| formula | symmetry | theory | result |
|---|---|---|---|
| CdMn2O4 (cadmium manganese oxide) | Pbcn | ML-r2SCAN and HSE06 | electronic part of the relative permittivity (εel) 5.0 |
| Ba2MgB2S6 | R-3m | ML-HSE06 | electronic part of the relative permittivity (εel) 4.6 |
| Ac2Y9GaSi18N36 | P4bm | ML-r²SCAN | r2SCAN high-frequency relative permittivity 5.0 |
| SrMo3O10 | P21/c | ML-HSE06, on the structure from r2SCANh | high-frequency dielectric constant (HSE06) 4.2 |
| SrCaMn2O5 | P4/mmm | ML-HSE06 | electronic part of the relative permittivity (εel) 4.8 |
| LaCrO3 (lanthanum chromium oxide) | Pnma | ML-HSE06 | electronic part of the relative permittivity (εel) 4.9 |
| CdGaAsS | I212121 | ML-r²SCAN | r2SCAN high-frequency relative permittivity 8 |
| SrFeP2O7 | P21/c | ML-HSE06 | electronic part of the relative permittivity (εel) 2.7 |